Surrogate-model predictions

Task: estimate the surrogate r²SCAN+rVV10 result for Ir(111) on Sn-ended Zr2SnC(0001) (211 MAX structure) (remark: this method has passed no lab check, and failed one on pairs that react).
Answer: W_sep 3.81 J/m²

Q: What does surrogate r²SCAN+rVV10 give for Pd4S(100) [P-421c]/SnSe(100) [Pnma] (remark: this method failed a lab check: work of separation)?
A: The W_sep is 1.76 J/m².